Machine-learning estimates for known or invented materials (not calculations):

ML-r2SCAN with HSE06's shift predicts that glassy 85.7ZrO₂·14.3Al₂O₃ (remark: a learned potential made the glass; this method failed a lab check) has an estimated Tauc gap of 5.2 eV.
ML-r2SCAN with HSE06's shift predicts that glassy 65.8WO₃·28.2B₂O₃·6K₂O (remark: a learned potential made the glass; this method failed a lab check) has an estimated Tauc gap of 4.3 eV.
ML-r2SCAN with HSE06's shift gives glassy 79.5TiO₂·20.5Nb₂O₅ (remark: a learned potential made the glass; this method failed a lab check) an estimated Tauc gap of 4.0 eV.
ML-r2SCAN with HSE06's shift gives amorphous Ga85Al7Li4B4 oxide (remark: a learned potential made the glass; this method failed a lab check) an estimated Tauc gap of 3.5 eV.
ML-r2SCAN with HSE06's shift gives glassy Ta₀.₆₆Ti₀.₃₄O₁.₅₅₃N₀.₅₁₈ (remark: a learned potential made the glass; this method failed a lab check) an estimated Tauc gap of 3.4 eV.
ML-r2SCAN with HSE06's shift gives glassy 77BaO·23SiO₂ (remark: a learned potential made the glass; this method failed a lab check) an estimated Tauc gap of 4.4 eV.
ML-r2SCAN with HSE06's shift predicts that glassy As₄₇Sb₅₃ (remark: a learned potential made the glass; this method failed a lab check) has an estimated Tauc gap of 0.3 eV.
ML-r2SCAN with HSE06's shift gives glassy 46Ta₂O₅·44La₂O₃·10Sc₂O₃ (remark: a learned potential made the glass; this method failed a lab check) an estimated Tauc gap of 5.1 eV.
ML-r2SCAN with HSE06's shift gives glassy Al₀.₄₆Si₀.₄₄B₀.₁O₀.₈₉₆N₀.₅₄₉ (remark: a learned potential made the glass; this method failed a lab check) an estimated Tauc gap of 5.2 eV.
ML-r2SCAN with HSE06's shift gives glassy 52.9SiO₂·41.3HfO₂·5.8Sc₂O₃ (remark: a learned potential made the glass; this method failed a lab check) an estimated Tauc gap of 6.0 eV.
ML-r2SCAN with HSE06's shift gives amorphous Al33In29Zr21Sn17 oxide (remark: a learned potential made the glass; this method failed a lab check) an estimated Tauc gap of 3.7 eV.
ML-r2SCAN with HSE06's shift predicts that glassy Zr₄₀Te₂₈Se₃₂ (remark: a learned potential made the glass; this method failed a lab check) has an estimated Tauc gap of 1.7 eV.
ML-r2SCAN with HSE06's shift gives amorphous B82Ta18 oxide (remark: a learned potential made the glass; this method failed a lab check) an estimated Tauc gap of 5.4 eV.
ML-r2SCAN with HSE06's shift predicts that glassy Ge₂₂As₄₁Se₃₇ (remark: a learned potential made the glass; this method failed a lab check) has an estimated Tauc gap of 1.1 eV.
ML-r2SCAN with HSE06's shift gives amorphous Co73Al27 oxide (remark: a learned potential made the glass; this method failed a lab check) an estimated Tauc gap of 3.8 eV.
ML-r2SCAN with HSE06's shift gives glassy Si₀.₆₃Li₀.₂₄La₀.₁₃O₀.₈₈₈N₀.₄₅₈ (remark: a learned potential made the glass; this method failed a lab check) an estimated Tauc gap of 5.1 eV.
ML-r2SCAN with HSE06's shift gives amorphous Al50Nb25Fe17P8 oxide (remark: a learned potential made the glass; this method failed a lab check) an estimated Tauc gap of 4.3 eV.
ML-r2SCAN with HSE06's shift predicts that amorphous Ti64La24Ge7Mg5 oxide (remark: a learned potential made the glass; this method failed a lab check) has an estimated Tauc gap of 4.3 eV.
ML-r2SCAN with HSE06's shift gives amorphous Al53Si42Mg5 oxide (remark: a learned potential made the glass; this method failed a lab check) an estimated Tauc gap of 6.1 eV.
ML-r2SCAN with HSE06's shift predicts that glassy 76.6HfO₂·14.3Nb₂O₅·9.1SrO (remark: a learned potential made the glass; this method failed a lab check) has an estimated Tauc gap of 4.5 eV.
ML-r2SCAN with HSE06's shift predicts that amorphous Hf63Zr26Al11 oxide (remark: a learned potential made the glass; this method failed a lab check) has an estimated Tauc gap of 5.3 eV.
ML-r2SCAN with HSE06's shift gives amorphous In2Se54Te44 (remark: a learned potential made the glass; this method failed a lab check) an estimated Tauc gap of 0.7 eV.
ML-r2SCAN with HSE06's shift gives glassy Ga₄₇Ag₂₅Ge₁₆Se₁₂ (remark: a learned potential made the glass; this method failed a lab check) an estimated Tauc gap of 0.7 eV.
ML-r2SCAN with HSE06's shift gives glassy 73.5ZrO₂·18.4BaO·8.1Nb₂O₅ (remark: a learned potential made the glass; this method failed a lab check) an estimated Tauc gap of 4.7 eV.
ML-r2SCAN with HSE06's shift predicts that glassy 71SiO₂·29Lu₂O₃ (remark: a learned potential made the glass; this method failed a lab check) has an estimated Tauc gap of 6.2 eV.
ML-r2SCAN with HSE06's shift predicts that glassy 52.9TeO₂·32.2ZrO₂·14.9La₂O₃ (remark: a learned potential made the glass; this method failed a lab check) has an estimated Tauc gap of 3.9 eV.
ML-r2SCAN with HSE06's shift predicts that amorphous Ti75Ge25 oxide (remark: a learned potential made the glass; this method failed a lab check) has an estimated Tauc gap of 4.2 eV.
ML-r2SCAN with HSE06's shift predicts that amorphous Ge55Nb23Fe22 oxide (remark: a learned potential made the glass; this method failed a lab check) has an estimated Tauc gap of 4.5 eV.
ML-r2SCAN with HSE06's shift predicts that glassy Ge₃₃As₉Te₄₇Se₁₁ (remark: a learned potential made the glass; this method failed a lab check) has an estimated Tauc gap of 0.6 eV.
ML-r2SCAN with HSE06's shift gives glassy 68.7SnO₂·22.7P₂O₅·8.6ZnO (remark: a learned potential made the glass; this method failed a lab check) an estimated Tauc gap of 3.4 eV.
ML-r2SCAN with HSE06's shift predicts that amorphous Nb13Sb3Te49Sn35 (remark: a learned potential made the glass; this method failed a lab check) has an estimated Tauc gap of 0.6 eV.
ML-r2SCAN with HSE06's shift predicts that glassy 48.8La₂O₃·34.7TiO₂·16.5Ta₂O₅ (remark: a learned potential made the glass; this method failed a lab check) has an estimated Tauc gap of 4.7 eV.